O migration by the vacancy mechanism in Y3GaO6 [Cmc21] (charge: -2, path: the easiest) was studied in ML-HSE06 on a learned potential's paths, where its migration energy equals 0.81 eV.
Within ML-r²SCAN+rVV10, Sr2MgZnTe4O12 [P2] (remark: without LO-TO splitting) is found to have a highest optical phonon frequency at Γ of 796 cm⁻¹.